Estimates, from a fitted model

# ML-estimated resistivity [μΩ cm]; ML-estimated formation enthalpy [eV/atom]; ML-estimated Debye temperature [kelvins]; ML-estimated incompressibility [GPa]; ML-estimated room-temperature thermal conductivity [W m⁻¹ K⁻¹]
Co3Mo3Se: 110, -0.15, 369, 213, 2.66
TbMn9Si4: 187, -0.39, 502, 129, 6.0
FeCoAs: 245, -0.21, 343, 136, 4.59
CeFe2WN: 136, -0.58, 310, 169, 4.19
Zr4As3: 227, -1.22, 340, 127, 6.3
ScNi6Sn6: 44.8, -0.37, 333, 121, 18.9
Nd5Mn2Si6: 171, -0.76, 337, 91, 2.35
LaNbSb3: 74, -0.77, 234, 83, 11.5
P2PrRu2: 99, -1.06, 354, 104, 11.7
TaPdGe: 154, -0.45, 273, 183, 7.2
TbSiOs2 (space group Fm-3m, No. 225): 99, -0.54, 289, 196, 11.8
Dy(RuGe)2: 42.3, -0.68, 295, 134, 21.4
Zr2Co12P7: 207, -0.78, 494, 203, 4.09
GeZr: 74, -0.92, 416, 130, 16.2
Sr3Sn13Pd4: 51, -0.54, 198, 66, 15.5
Nb3C: 62, -0.41, 405, 218, 21.9